Machine-learning estimates, not calculations

{"formula": "Ge", "case": "Br–Ge defect pair (Br_Ge–Ge_i)", "xc": "ML-HSE", "pair binding energy (positive if bound) for Br_Ge^0 + Ge_i^0 ⇌ (Br_Ge-Ge_i)^0 [eV]": 1.88}
{"formula": "quartz-type GeO2", "case": "F–Sc defect pair (F_O–Sc_Ge)", "xc": "estimated HSE", "pair binding energy (positive if bound) for F_O^1+ + Sc_Ge^0 ⇌ (F_O-Sc_Ge)^1+ [eV]": 1.14}
{"formula": "h-BN", "sg": "No. 194", "case": "antisite B on the N sublattice complexed with the vanadium interstitial", "xc": "surrogate HSE", "pair binding energy (positive if bound) for Fermi energy at the conduction band edge [eV]": 2.52}
{"formula": "monoclinic HfO2", "case": "Cu–Mg defect pair (Cu_Hf–Mg_Hf)", "xc": "ML-HSE", "pair binding energy (positive if bound) for Cu_Hf^1- + Mg_Hf^2- ⇌ (Cu_Hf-Mg_Hf)^3- [eV]": 0.23}
{"formula": "alpha-Al2O3", "case": "Ta–Na defect pair (Ta_Al–Na_i)", "xc": "ML-estimated HSE", "pair binding energy (positive if bound) for neutral pair from neutral constituents [eV]": 1.78}
{"formula": "bixbyite In2O3", "sg": "Ia-3", "case": "Zn on In's site next to interstitial Mn", "xc": "ML-HSE", "pair binding energy (positive if bound) for Zn_In^1- + Mn_i^2+ ⇌ (Zn_In-Mn_i)^1+ [eV]": 1.57}
{"formula": "GaAs", "case": "C–Sr defect pair (C_As–Sr_Ga)", "xc": "surrogate HSE", "pair binding energy (positive if bound) for C_As^1- + Sr_Ga^0 ⇌ (C_As-Sr_Ga)^1- [eV]": 0.51}
{"formula": "2H-MoS2", "sg": "No. 194", "case": "Cl–O defect pair (Cl_S–O_S)", "xc": "ML-predicted HSE", "pair binding energy (positive if bound) for Fermi energy at the conduction band edge [eV]": 0.17}
{"formula": "GaN", "case": "Al–Sr defect pair (Al_Ga–Sr_Ga)", "xc": "ML-estimated HSE", "pair binding energy (positive if bound) for Al_Ga^0 + Sr_Ga^1+ ⇌ (Al_Ga-Sr_Ga)^1+ [eV]": 0.14}
{"formula": "Si", "case": "P–Na defect pair (P_Si–Na_i)", "xc": "ML-HSE", "pair binding energy (positive if bound) for Fermi energy at the conduction band edge [eV]": 0.07}
{"formula": "wurtzite AlN", "sg": "P63mc", "case": "As on N's site next to Si on N's site", "xc": "surrogate HSE", "pair binding energy (positive if bound) for As_N^0 + Si_N^1+ ⇌ (As_N-Si_N)^1+ [eV]": 1.1}
{"formula": "zinc-blende CdTe", "sg": "F-43m", "case": "Zn on Cd's site next to interstitial F", "xc": "ML-predicted HSE", "pair binding energy (positive if bound) for Fermi energy at the valence band edge [eV]": 0.07}
{"formula": "MgO", "case": "I–Te defect pair (I_O–Te_O)", "xc": "surrogate HSE", "pair binding energy (positive if bound) for Fermi energy at the conduction band edge [eV]": 0.75}
{"formula": "HfZrO4", "sg": "No. 7", "case": "Sr–Li defect pair (Sr_Hf–Li_i), chemically ordered alloy", "xc": "estimated HSE", "pair binding energy (positive if bound) for neutral pair from neutral constituents [eV]": 4.26}
{"formula": "β-Ga2O3", "case": "Be–Sc defect pair (Be_Ga–Sc_Ga)", "xc": "ML-estimated HSE", "pair binding energy (positive if bound) for Be_Ga^1- + Sc_Ga^0 ⇌ (Be_Ga-Sc_Ga)^1- [eV]": 0.11}
{"formula": "zinc-blende SiGe", "sg": "F-43m", "case": "P on Ge's site next to Pt on Si's site, an ordered alloy", "xc": "estimated HSE", "pair binding energy (positive if bound) for Fermi energy at the conduction band edge [eV]": 1.11}
{"formula": "low quartz (SiO2)", "case": "F–Li defect pair (F_O–Li_i)", "xc": "surrogate HSE", "pair binding energy (positive if bound) for F_O^1- + Li_i^1+ ⇌ (F_O-Li_i)^0 [eV]": 1.76}
{"formula": "4H-SiC", "sg": "P63mc", "case": "As on Si's site next to Pd on C's site", "xc": "ML-HSE", "pair binding energy (positive if bound) for neutral pair from neutral constituents [eV]": 2.36}
{"formula": "InGaZnO4", "sg": "No. 10", "case": "P–Cr defect pair (P_In–Cr_i), chemically ordered alloy", "xc": "ML-HSE", "pair binding energy (positive if bound) for neutral pair from neutral constituents [eV]": 1.23}
{"formula": "sinoite (Si2N2O)", "case": "antisite N on the O sublattice complexed with the vanadium interstitial", "xc": "estimated HSE", "pair binding energy (positive if bound) for N_O^0 + vanadium_i^2+ ⇌ (N_O-vanadium_i)^2+ [eV]": 2.38}
{"formula": "beta-Si3N4", "sg": "P63/m", "case": "B on Si's site next to C on Si's site", "xc": "ML-HSE", "pair binding energy (positive if bound) for B_Si^0 + C_Si^0 ⇌ (B_Si-C_Si)^0 [eV]": 0.92}
{"formula": "Cu2O", "sg": "Pn-3m", "case": "Hf on Cu's site next to Te on O's site", "xc": "surrogate HSE", "pair binding energy (positive if bound) for Hf_Cu^0 + Te_O^0 ⇌ (Hf_Cu-Te_O)^0 [eV]": 0.38}
{"formula": "α-SnO", "case": "La–N defect pair (La_Sn–N_i)", "xc": "ML-estimated HSE", "pair binding energy (positive if bound) for La_Sn^1+ + N_i^1+ ⇌ (La_Sn-N_i)^2+ [eV]": 0.17}
{"formula": "zinc-blende InP", "sg": "F-43m", "case": "P on In's site next to Y on In's site", "xc": "surrogate HSE", "pair binding energy (positive if bound) for P_In^1+ + Y_In^0 ⇌ (P_In-Y_In)^1+ [eV]": 0.18}
{"formula": "2H-WSe2", "case": "H–Li defect pair (H_i–Li_i)", "xc": "ML-predicted HSE", "pair binding energy (positive if bound) for Fermi energy at the conduction band edge [eV]": 0.28}